A fitted model's guesses for possibly hypothetical materials.

With ML-HSE06, we obtain for Ca2Zr6Ta12GeBr36 [#148] a predicted bandgap of 1.27 eV.
Calculations on Zn2Cd2SiTe4Se [#31] with ML-GW (G0W0@r²SCAN) yield a predicted bandgap of 1.84 eV.
Calculations on K2Na2SeS [#99] with ML-HSE06 yield a predicted bandgap of 3.27 eV.
With ML-HSE06, we obtain for OsMo3P4 [P-6m2] a predicted bandgap of 0.00 eV.
Calculations on CsRbUO4 [#107] with ML-HSE06 yield a predicted bandgap of 3.86 eV.
Calculations on SrPd4O5 [#87] with ML-HSE06 yield a predicted bandgap of 0.69 eV.
Calculations on AgZn2WO6 [#12] with ML-HSE06 yield a predicted bandgap of 1.81 eV.
With ML-DD-r²SCANH with spin-orbit coupling, we obtain for Lu6MoO12 [R-3] a predicted bandgap of 3.98 eV.